Surrogate-model predictions

Calculations on migration of the Si interstitial in zinc oxide (ZnO) (q = 0) with ML-predicted HSE06 yield a migration barrier of 1.09 eV.